Estimated by a model fitted to DFT

ML-r2SCAN+rVV10 gives a film of InBi(001) on Fe3Si(111) a work of interfacial separation of 1.8 J/m².
ML-r2SCAN+rVV10 predicts that a film of LaMg3(100) on YPt2(110) has a work of interfacial separation of 3 J/m².
ML-r2SCAN+rVV10 predicts that a film of Mg(0001) on RbN3(100) (remark: this method failed a lab check: work of separation) has a work of interfacial separation of 0.4 J/m².
ML-r2SCAN+rVV10 predicts that La(111) in contact with WSi2(110) (remark: this method has passed no lab check, and failed one on pairs that react) has a work of separation (WoS) of 2.9 J/m².
ML-r2SCAN+rVV10 predicts that a film of Sb2AsS2(20-1) on CaSnF6(01-12) has a work of interfacial separation of 0.3 J/m².
ML-r2SCAN+rVV10 predicts that a film of LaLuO3(100) on BaSnO3(110) has a work of interfacial separation of 3 J/m².
ML-r2SCAN+rVV10 gives a film of TiAl(101) on LaCuO3(10-14) a work of interfacial separation of 5.7 J/m².
ML-r2SCAN+rVV10 gives Zr(0001) in contact with Ni2Si(210) (remark: this method has passed no lab check, and failed one on pairs that react) a work of separation (WoS) of 4.2 J/m².
ML-r2SCAN+rVV10 predicts that Mo(110) on Ga2O3(11−20) (corundum structure) (remark: this method failed a lab check: a work of adhesion's change between two substrates) has a work of separation (WoS) of 2.8 J/m².
ML-r2SCAN+rVV10 predicts that a film of HfW2(100) on NdCd(100) has a work of interfacial separation of 3.9 J/m².
ML-r2SCAN+rVV10 predicts that C2/m NbTe2(20-1) on P-3m1 BaMg2P2(0001) (remark: this method failed a lab check: work of separation) has a work of interfacial separation of 0.6 J/m².
ML-r2SCAN+rVV10 predicts that a film of LaPd3(100) on MnIr(110) has a work of interfacial separation of 4 J/m².
ML-r2SCAN+rVV10 predicts that a film of HfGe2(010) on SrCaSi(100) (remark: this method failed a lab check: work of separation) has a work of interfacial separation of 1.3 J/m².
ML-r2SCAN+rVV10 gives P213 CoSi(100) on I-42d CdGeAs2(110) (remark: this method failed a lab check: work of separation) a work of interfacial separation of 1.5 J/m².
ML-r2SCAN+rVV10 predicts that a film of BaZnOS(110) on Ca2GeO4(101) has a work of interfacial separation of 1.8 J/m².
ML-r2SCAN+rVV10 gives Cd(0001) in contact with quartz-structured SiO2(0001) (remark: this method failed a lab check: a work of adhesion's change between two substrates) a work of separation (WoS) of 0.2 J/m².
ML-r2SCAN+rVV10 predicts that R-3m RbLaO2(0001) on P21/m PbTi3O7(001) has a work of interfacial separation of 0.6 J/m².
ML-r2SCAN+rVV10 gives a film of LaRu2(100) on Ir3Si4(100) a work of interfacial separation of 4 J/m².
ML-r2SCAN+rVV10 predicts that Ta(110) in contact with LiNbO3(11−20) (remark: this method failed a lab check: a work of adhesion's change between two substrates) has a work of separation (WoS) of 2.6 J/m².
ML-r2SCAN+rVV10 gives a film of ThO2(110) on BaSnO3(110) a work of interfacial separation of 1.5 J/m².
ML-r2SCAN+rVV10 predicts that a film of MoC(11-20) on KAgO(101) (remark: this method failed a lab check: work of separation) has a work of interfacial separation of 1.5 J/m².
ML-r2SCAN+rVV10 predicts that a film of Y2BiO2(101) on GaO2H(100) (remark: this method failed a lab check: work of separation) has a work of interfacial separation of 1 J/m².
ML-r2SCAN+rVV10 predicts that a film of MoSi2(110) on MoSe2(0001) (remark: this method failed a lab check: work of separation) has a work of interfacial separation of 0.7 J/m².
ML-r2SCAN+rVV10 gives a film of Ni(111) on Ca2Pt3O8(0001) (remark: this method failed a lab check: work of separation) a work of interfacial separation of 0.7 J/m².